Machine-learning estimates, not calculations

{"compound": "hcp osmium(0001) covered by trigonal tantalum hemicarbide (01-11)", "method": "ML-predicted r2SCAN+rVV10", "work per unit area to separate the interface into two free surfaces [J/m²]": 4.87}
{"compound": "cubic zinc gallate (100) covered by tetragonal Sr2Nb5O9(001)", "method": "ML-predicted r2SCAN+rVV10", "remark": "this method failed a lab check: work of separation", "work per unit area to separate the interface into two free surfaces [J/m²]": 2.32}
{"compound": "rhombohedral TlErS2(0001) covered by tetragonal barium titanate (100)", "method": "ML-predicted r2SCAN+rVV10", "work per unit area to separate the interface into two free surfaces [J/m²]": 0.29}
{"compound": "Fm-3m Co(110) on P-3m1 Ni2In3(10-10)", "method": "ML-predicted r2SCAN+rVV10", "work per unit area to separate the interface into two free surfaces [J/m²]": 2.97}
{"compound": "tetragonal niobium arsenide (103) covered by tetragonal Ta2Ni(211)", "method": "ML-predicted r2SCAN+rVV10", "work per unit area to separate the interface into two free surfaces [J/m²]": 3.72}
{"compound": "Fm-3m Ir(100) on P4/mmm TiAl(110)", "method": "ML-predicted r2SCAN+rVV10", "work per unit area to separate the interface into two free surfaces [J/m²]": 5.81}
{"compound": "TiAl(101) on CaWO4(112) (scheelite structure)", "method": "ML-predicted r2SCAN+rVV10", "remark": "this method failed a lab check: a work of adhesion's change between two substrates", "reversible work per unit area to separate the interface into two free surfaces [J/m²]": 1.46}
{"compound": "4H silicon carbide (0001)A covered by orthorhombic cobalt monoboride (001)", "method": "ML-predicted r2SCAN+rVV10", "remark": "this method failed a lab check: work of separation", "work per unit area to separate the interface into two free surfaces [J/m²]": 4.89}